Machine-learning estimates, not calculations

An aluminum-on-oxygen antisite complexed with a sodium-for-aluminum substitution (AlO–NaAl) in alpha-aluminum oxide was studied in ML-estimated HSE06, where its complex binding energy (energy cost of separating the pair) for neutral pair from neutral constituents equals 8.2 eV.
Within ML-estimated HSE06, a tin-for-aluminum substitution complexed with a vacant nitrogen site (SnAl–VN) in wurtzite aluminum nitride is found to have a complex binding energy (energy cost of separating the pair) for Fermi level at the conduction band minimum of 2.97 eV.
A strontium-for-gallium substitution complexed with a vacant gallium site (SrGa–VGa) in hexagonal gallium(III) nitride was studied in ML-predicted HSE06, where its complex binding energy (energy cost of separating the pair) for Sr_Ga[-] + Va_Ga[3-] ⇌ (Sr_Ga-Va_Ga)[4-] equals -0.55 eV.
A tantalum-for-hafnium substitution complexed with interstitial copper (Ta_Hf–Cu_i) in m-hafnia was studied in estimated HSE06, where its complex binding energy (energy cost of separating the pair) for Ta_Hf[+] + Cu_i[+] ⇌ (Ta_Hf-Cu_i)[2+] equals -0.05 eV.
Within ML-HSE06, a fluorine-for-oxygen substitution complexed with an yttrium-for-copper substitution (FO–YCu) in cuprite (copper(I) oxide) is found to have a complex binding energy (energy cost of separating the pair) for Fermi level at the valence band maximum of -0.21 eV.
Al on Si's site next to Cl on Si's site in diamond cubic Si [Fd-3m] was studied in ML-HSE06, where its complex binding energy (energy cost of separating the pair) for Al_Si[-] + Cl_Si[3+] ⇌ (Al_Si-Cl_Si)[2+] equals 2.1 eV.
Within estimated HSE06, Be on Ga's site next to Ti on Ga's site in zinc-blende GaAs [F-43m] is found to have a complex binding energy (energy cost of separating the pair) for Fermi level in the middle of the gap of 0.28 eV.
A boron-for-molybdenum substitution complexed with a tungsten-for-molybdenum substitution (BMo–WMo) in molybdenite (molybdenum disulphide) [P63/mmc] was studied in ML-HSE06, where its complex binding energy (energy cost of separating the pair) for neutral pair from neutral constituents equals -0.03 eV.